Machine-learning estimates, not calculations

2H-aluminium nitride, tellurium–scandium complex (Te_N–Sc_Al) / surrogate HSE06 (remark: shallow levels aren't counted) / (+3/+2) defect level below the bottom of the conduction band: 5.19 eV
quartz-type germanium oxide, titanium–niobium complex (Ti_Ge–Nb_Ge) / ML-estimated HSE06 / binding energy E_b for (Nb_Ge-Ti_Ge)⁰ from Nb_Ge⁰ + Ti_Ge⁰ (energy cost of separating the pair): 0.21 eV
beta-gallia, niobium–molybdenum complex (Nb_Ga–Mo_Ga) / surrogate HSE06 (remark: shallow levels aren't counted) / (+1/0) defect level above the top of the valence band: 3.65 eV
4H-carborundum in P63mc, zinc–phosphorus complex (Zn_Si–P_Si) / ML-estimated HSE06 / binding energy E_b for (P_Si-Zn_Si)⁻¹ from P_Si⁺¹ + Zn_Si⁻² (energy cost of separating the pair): 0.99 eV
m-hafnium dioxide, zirconium–molybdenum complex (Zr_Hf–Mo_Hf) / surrogate HSE06 (remark: shallow levels aren't counted) / (0/-1) defect level above the top of the valence band: 4.58 eV
α-Al2O3 in R-3c, Na on Al's site next to Ti on Al's site / ML-HSE06 / binding energy E_b for (Na_Al-Ti_Al)⁻³ from Na_Al⁻² + Ti_Al⁻¹ (energy cost of separating the pair): -0.83 eV
diamond-cubic elemental silicon in Fd-3m, diffusion of silicon-site arsenic via silicon vacancies, q = -2 / ML-r2SCAN / migration barrier: 1.08 eV
bixbyite indium sesquioxide in Ia-3, antimony–indium complex (Sb_In–In_O) / ML-HSE06 / binding energy E_b for (In_O-Sb_In)⁺¹ from In_O⁻¹ + Sb_In⁺² (energy cost of separating the pair): 1.7 eV
h-boron nitride in P63/mmc, yttrium–beryllium complex (Y_B–Be_B) / estimated HSE06 / binding energy E_b for Fermi energy at mid-gap (energy cost of separating the pair): 0.11 eV
tetragonal zirconium oxide in P42/nmc, diffusion of interstitial carbon, q = -2 / ML-r2SCAN / migration barrier: 1.66 eV
molybdenite (molybdenum(IV) sulfide) in P63/mmc, fluorine–calcium complex (F_S–Ca_Mo) / surrogate HSE06 / binding energy E_b for (Ca_Mo-F_S)⁰ from Ca_Mo⁻¹ + F_S⁺¹ (energy cost of separating the pair): 1.94 eV
α-quartz SiO2 in P3221, interstitial Cr next to interstitial O / ML-predicted HSE06 / binding energy E_b for (Cr_i-O_i)⁺¹ from Cr_i⁺¹ + O_i⁰ (energy cost of separating the pair): 2.47 eV
diamond-cubic germanium in Fd-3m, diffusion of interstitial gallium, q = 0 / ML-estimated r2SCAN / migration barrier: 0.85 eV
zinc-blende gallium(III) phosphide in F-43m, phosphorus–carbon complex (P_Ga–C_Ga) / ML-estimated HSE06 / binding energy E_b for (C_Ga-P_Ga)⁺³ from C_Ga⁺¹ + P_Ga⁺² (energy cost of separating the pair): -0.36 eV
cubic Y2O3 in Ia-3, K on Y's site next to Zr on Y's site / estimated HSE06 / binding energy E_b for Fermi energy at the conduction band edge (energy cost of separating the pair): -0.05 eV
cubic zinc telluride (ZnTe) in F-43m, oxygen–vacancy complex (O_i–V_Te) / ML-HSE06 (remark: shallow levels aren't counted) / (+2/0) defect level below the bottom of the conduction band: 1.31 eV